AlW4S8 [No. 216] by ML-r²SCAN → ωp 1.1 eV
Na3Np2ZrS6 [C2/m] by ML-r²SCAN → ωp 1.7 eV
Y6BSe5 [No. 12] by ML-r²SCAN → ωp 3.8 eV
HfAu9Hg2 [No. 123] by ML-r²SCAN → ωp 5.1 eV
YAl2Zn2Ni [No. 47] by ML-r²SCAN → ωp 4.6 eV
Ba2Pt4Sn3As [No. 115] by ML-r²SCAN → ωp 4.0 eV
Ti5ZnAl3 [No. 193] by ML-r²SCAN → ωp 2.4 eV
ScSnTe6 [No. 227] by ML-r²SCAN → ωp 3.5 eV